Ba3Mn6V5O23 (P-1), neutral V vacancy, V-rich by ML-r²SCAN → energy of formation 7.93 eV
Mg2V2O5 (magnesium vanadium oxide) (Ibam), neutral vacancy on the O sublattice (v_O), μ_O at the O-rich limit by ML-r²SCAN+U → energy of formation 6.02 eV
ordered Lu2Cd0.6Hg0.4S4 (Pnma), neutral vacancy on the S sublattice (V_S), μ_S at the S-rich limit by ML-r²SCAN → energy of formation 1.78 eV
Sr2ZnGe2OSe6 (P-42_1m), neutral vacancy on the O sublattice (V_O), μ_O at the O-rich limit by ML-r²SCAN → energy of formation 3.39 eV
Ca3Ga2Si3O12 garnet, neutral vacancy on the Ga sublattice (V_Ga), μ_Ga at the Ga-rich limit by ML-r²SCAN → energy of formation 10.99 eV
Pb2As2Te5 (P-3m1), neutral Te vacancy, Te-rich by ML-r²SCAN+rVV10 → energy of formation 1.31 eV
NaLa(SO4)2 (P-1), neutral vacancy on the La sublattice (V_La), μ_La at the La-rich limit by ML-r²SCAN → energy of formation 15.89 eV
Ag3Tl3P2 (R-3m), neutral Tl vacancy, Tl-rich by ML-r²SCAN → energy of formation 0.88 eV